Surrogate-model predictions

[ML-r2SCAN+rVV10] Fe2B(101) on a Si(100) substrate (remark: this method failed a lab check: work of separation): work of separation = 3.4 J/m2